According to ML-r2SCAN+rVV10, CsAsS3 (P21) (at 300 K) has a LTC along the c-axis of 0.55 W/m-K. According to ML-r2SCAN, AlPt2La (#194) has a root-mean-square Fermi velocity of 6.28 ×10⁵ m/s.